ML estimates for possibly hypothetical materials

At the ML-r2SCAN+U level, Be$_3$Ni$_3$As$_2$P$_4$O$_{21}$ (C2, no. 5) shows a hole mass of 14 m_e.

According to ML-HSE06 with spin-orbit coupling where it matters, averaged at 300 K, over all directions, ordered CaAl$_2$Sn$_{0.5}$Ge$_{1.5}$Se$_3$ (P2$_1$, no. 4) has a mean hole mass in HSE06 of 0.4 mₑ.

At the ML-r2SCAN+rVV10 level, Ba$_2$Mg$_2$Sb$_2$O (P6$_3$/mmc, no. 194) shows a hole mass of 0.5 m_e.

According to ML-r2SCAN+U, Ca$_6$FeCr$_5$O$_{24}$ (I$\bar{4}$m2, no. 119) has a hole mass of 12 m_e.

According to ML-r2SCAN meta-GGA, Zn$_4$P$_6$N$_{12}$Se (I$\bar{4}$3m, no. 217) has a hole mass of 3.2 m_e.

At the ML-r2SCAN meta-GGA level, LiHfNiAl (F$\bar{4}$3m, no. 216) shows a hole mass of 0.8 m_e.

According to ML-r2SCAN+rVV10, NaB2H6 (I41md) has a hole mass of 3 m_e.

At the ML-r2SCAN meta-GGA level, CaYMnS$_4$ (P$\bar{1}$, no. 2) shows a hole mass of 2.6 m_e.

According to ML-r2SCAN meta-GGA, Na$_2$Ca$_4$USi$_4$O$_{16}$ (P$\bar{1}$, no. 2) has a hole mass of 9 m_e.

At the ML-r2SCAN+rVV10 level, Li$_2$Pt(OH)$_6$ (P$\bar{3}$, no. 147) shows a hole mass of 4 m_e.

According to ML-r2SCAN+rVV10, Si9H11FP2O3 (P3) has a hole mass of 2.3 m_e.

At the ML-r2SCAN+rVV10 level, Si14H16As6Au4 (P21) shows a hole mass of 1.1 m_e.

At the ML-r2SCAN+U level, C$_3$H$_9$Cl$_3$MnN$_2$O$_2$ (Pca2$_1$, no. 29) shows a hole mass of 14 m_e.

At the ML-r2SCAN meta-GGA level, NaLi2Sc3F12 (P4/ncc) shows a hole mass of 12 m_e.

According to ML-r2SCAN+rVV10, H25C16N5O8 (P21) has a hole mass of 14 m_e.

According to ML-r2SCAN+rVV10, Bi2MgO5 (Pbca) has a hole mass of 5 m_e.

At the ML-r2SCAN meta-GGA level, CaBiFeB$_2$O$_7$ (Immm, no. 71) shows a hole mass of 2.3 m_e.

According to ML-r2SCAN meta-GGA, vanadium aluminum niobium sulfide (V₂AlNbS₆) (R-3m) has a hole mass of 2.3 m_e.

According to ML-r2SCAN meta-GGA, Zn$_3$Si$_2$O$_7$ (C222$_1$, no. 20) has a hole mass of 4 m_e.

According to ML-r2SCAN+U+rVV10, Mn$_4$Co$_2$O$_3$F$_{10}$ (C2/c, no. 15) has a hole mass of 5 m_e.

According to ML-r2SCAN+rVV10, C18H20N8O2Pd (P-1) has a hole mass of 11 m_e.

At the ML-r2SCAN meta-GGA level, RbKNiF$_4$ (I4mm, no. 107) shows a hole mass of 14 m_e.

According to ML-r2SCAN+rVV10, KNaAuBi (P2$_1$/m, no. 11) has a hole mass of 0.7 m_e.

According to ML-r2SCAN+rVV10, CsI$_2$F (P4/mmm, no. 123) has a hole mass of 1.2 m_e.